Machine-learning estimates, not calculations

germanium, 1NN complex of one Na atom in an interstitial position with the Te-on-Ge substitution by ML-estimated HSE06 (remark: shallow levels aren't counted) → charge transition level (+3/+1) below the conduction band minimum 0.34 eV
silicon, Mn at an interstitial site with the Ag_Si substitutional defect as its nearest neighbour by ML-estimated HSE06 (remark: shallow levels aren't counted) → energy of the 0/-1 transition below the conduction band bottom 0.17 eV
monoclinic HfO2, complex of a single Sc atom replacing Hf and the Cd_Hf substitutional defect at nearest-neighbour separation by surrogate HSE06 (remark: shallow levels aren't counted) → transition level below conduction band (+1/0) 5.35 eV
zinc-blende SiGe in F-43m, N at a site normally held by Si paired with substitutional N on the Si site at nearest-neighbour distance, an ordered alloy by ML-HSE06 (remark: shallow levels aren't counted) → energy of the 0/-1 transition below the conduction band bottom 0.05 eV